Zr on BeTe(110) was studied in ML-DFT-r2SCAN, where its interfacial energy equals -0.24 J/m². Within ML-r²SCAN+U and HSE06, Mg2V3Co3O16 (C2/m) is found to have an electronic contribution to the dielectric constant of 5.08. Within ML-r²SCAN+rVV10 with HSE06 band edges, Fm-3m Li3Sb(111) on Pnma SrGd2O4(001) (remark: 4f levels left out) is found to have a hole barrier from the film into the substrate of 3.58 eV. the Al(Pd) alloy at 450 K was studied in ML-DFT-r2SCAN, where its GB segregation free energy equals -0.39 eV. Within ML-RPBE, a NaMnP₄Br₃(110) slab (Fm3̄m, No. 225) is found to have a HCOO adsorption energy using the revised PBE functional of Hammer, Hansen and Nørskov of -0.67 eV. Within ML-DFT-r2SCAN, the (11-2) surface of Y2NiCu2 (C2/m) is found to have an electron work function of 3.41 eV. NdMo3O6 (P-1) (temperature: 300) was studied in ML-DFT-r2SCAN, where its directionally averaged lattice thermal conductivity κl at 300 K for a monoisotopic composition (Peierls–Boltzmann equation, r2SCAN) equals 10.7 W/(m K). 1L WS₂ on a Sb (0001) electrode was studied in ML-r²SCAN+rVV10 with HSE06 band edges (remark: this method failed a lab check), where its barrier height ΦBn equals 0.40 eV. A dilute Hf impurity in W (P6₃/mmc, No. 194) was studied in ML-DFT-r2SCAN, where its heat of solution ΔH_sol from the pure element equals 0.23 eV. Within ML-r²SCAN+rVV10, CaAl₄O₇ (110) (C2/c) on a ZnSe (110) (F4̄3m) substrate, coincidence cell 2 (remark: this method failed a lab check) is found to have a W_sep of 1.08 J/m². a Li₃Y₁₇Al₁₆Ni₂(0001) slab (P3̄m1, No. 164) was studied in ML-DFT-r2SCAN, where its ΔE_CO* (r2SCAN) equals -2.06 eV. Within ML-r²SCAN and r²SCAN+rVV10, Br₂Sn₃O₆ (R3̄m, No. 166) is found to have an εs of 10.1.